1. monoclinic Ca3ZnNiO5 [P21/m, #11]: ML-r2SCAN meta-GGA me* 1.04 m0
2. β-(Al0.75Ga0.25)2O3/β-(Al0.375Ga0.625)2O3, pseudomorphic on β-Al1.25Ga0.75O3(−201): an ML model of a dielectric-dependent hybrid with spin–orbit coupling (remark: this method failed a lab check) VBM of β-Al1.5Ga0.5O3 relative to β-Al0.75Ga1.25O3 -0.27 eV
3. Ca3Al2Si3O12 garnet, Ti on the Ca site (TiCa), in the growth that favours it most: ML-r2SCAN with HSE06 band edges (remark: further charges may be stable) formation energy with the Fermi level at midgap 0.40 eV
4. 1L-SnO/Ti2CCl2 interface: ML-r2SCAN+rVV10 work per unit area to rigidly separate the interface 0.19 J/m2
5. trigonal KBa2MnO [P-3m1, #164]: ML-r2SCAN+rVV10 (remark: without LO-TO splitting) highest phonon wavenumber at q = 0 (without LO–TO splitting) 399 cm-1
6. 1L-PtS2/RuO2 (110) interface: ML-r2SCAN+rVV10 work per unit area to rigidly separate the interface 0.42 J/m2
7. orthorhombic LuYMgS4 [Imma, #74]: ML-HSEsol estimated E_gap 2.87 eV
8. orthorhombic K2SrCdAs2 [Pmc21, #26]: ML-r2SCAN+rVV10 mh* 0.68 m0
9. monoclinic ZnMoO4: ML-r2SCAN+U, with HSE06's ε∞ static k value 19.3
10. triclinic UW4Te11O48 [P-1, #2], neutral W vacancy (VW), W-rich: ML-r2SCAN meta-GGA ΔEf 13.92 eV
11. rhombohedral W8Ge [R-3, #148], (10-14)-oriented surface: ML-r2SCAN meta-GGA surface formation energy 3.20 J/m2
12. I4/mcm Mo5Si3(101) on Ia-3 Dy2O3(110): ML-r2SCAN+rVV10 (remark: this method failed a lab check) work per unit area to separate the interface into two free surfaces 1.85 J/m2
13. amorphous Ge57As14S18Se11: ML-r2SCAN+rVV10 (remark: a learned potential made the glass) Young's modulus 48.7 GPa
14. orthorhombic HgAl2Te4 [Pmn21, #31]: ML-r2SCAN meta-GGA (remark: without LO-TO splitting) highest phonon wavenumber at q = 0 (without LO–TO splitting) 348 cm-1
15. tetragonal ZrAg6B2 [P422, #89], (1 1 0)-oriented surface: ML-r2SCAN meta-GGA work function 4.18 eV
16. Rb2Pd4U6S17 [P4/mnc], temperature: 300: ML-r2SCAN+rVV10 average lattice thermal conductivity κL at 300 K without isotope scattering (Boltzmann transport equation, r2SCAN) 1.12 W/m-K
17. GaN–a-Zr0.7Er0.3O1.13N0.48 interface: ML-r2SCAN with hybrid band edges (remark: a learned potential made the glass; this method failed a lab check; 4f levels left out) CBM of Zr0.7Er0.3O1.13N0.48 relative to GaN 0.78 eV
18. orthorhombic Mg2ThO4 [Imma, #74]: ML-r2SCAN meta-GGA mh* 2.14 m0
19. Mn3Ag5P10Pb2S30 [P-1]: ML-r2SCAN+rVV10 estimated E_gap 1.78 eV
20. TiRu2 [P63/mmc], (10-11) surface: ML-r2SCAN meta-GGA work function 4.19 eV
21. trigonal Y4Zr3Pt10 [P-3, #147]: ML-r2SCAN meta-GGA shear modulus μ 42.7 GPa
22. cubic Cs3VSe4 [I-43m, #217], Cs vacancy (Vac(Cs)): ML-HSE06 hybrid DFT (remark: further charges may be stable) (0/-) thermodynamic transition level above the valence band edge 0.50 eV
23. TiY in contact with a-Al2O3, with 7 O/nm² at the interface: ML-r2SCAN meta-GGA (remark: a learned potential made the glass) unrelaxed Wad 2.78 J/m2
24. tetragonal Hf5MoSb2 [I4/mcm, #140], (1 0 0)-oriented surface: ML-r2SCAN meta-GGA surface formation energy 1.39 J/m2